Learned estimates of DFT results for real and hypothetical materials:

Calculations on a neutral Si vacancy (VSi) in Ag2EuSi2 (I4/mmm, no. 139) (silicon-rich environment) with ML-r2SCAN meta-GGA yield a formation energy of 1.80 eV.

With ML-HSE06 + SOC, we obtain for the InSb/In0.625Ga0.375As heterojunction, (001) orientation, at the in-plane lattice constant of GaSb (remark: this method failed a lab check) an electron barrier from the first layer into the second of -0.72 eV.